Estimates from a network trained on simulations for known or invented materials (not first-principles results).

The N(S) defect in PtS2 [R-3m] (in the growth that favours it most) was studied in ML-r2SCAN+rVV10 with HSE06 band edges (remark: further charges may be stable), where its defect formation energy at mid-gap equals 3.76 eV.

Within ML-r2SCAN meta-GGA, Ca8Si18O41(BO3)2 [C2] is found to have a total (electronic + ionic) dielectric constant of 7.2.

CaScZnAs [P4mm] was studied in ML-r2SCAN meta-GGA, where its shear modulus μ equals 34.9 GPa.

CaLaPd2Au8 [P-3m1] was studied in ML-r2SCAN meta-GGA, where its bulk resistivity at room temperature equals 20.6 μΩ·cm.

RbSc3In3(NO2)F20 [P-1] was studied in ML-HSE06 hybrid DFT, where its predicted electronic band gap equals 5.67 eV.

A dilute Nb solute in Ni [Fm-3m] was studied in ML-r2SCAN meta-GGA, where its solution enthalpy referenced to the pure solute element equals -0.56 eV.

Ti4W8Sn3 [I4/mmm] was studied in ML-r2SCAN meta-GGA, where its bulk modulus B_0 equals 181 GPa.

Within ML-r2SCAN meta-GGA, AgZn4SbO7 [P63mc] is found to have an ε_inf of 4.53.